Estimated by a model fitted to DFT

At the surrogate r2SCAN+rVV10 level, rhombohedral NaBiO3(0001) covered by rhombohedral LaAlO3(0001) shows a work of separation (WoS) of 0.91 J/m^2.

At the surrogate r2SCAN+rVV10 level, I-42d CuInSe2(101) on Cccm SrGa2Te4(110) shows a work of separation (WoS) of 0.5 J/m^2.